Estimates, from a fitted model

ML-estimated energy gap [electron-volts]:
HoTi0.9Si0.1O3: 1.42
Ce2SbAuS5: 1.52
NaBeH3: 5.37
Ba1.97Eu0.03Cd2Sb3: 0.30
SrLaLiSe3: 2.82
Ru4C11Se2O11: 3.07
Sc0.67Ga0.33N: 2.49
Cd3As0.6P1.4: 0.36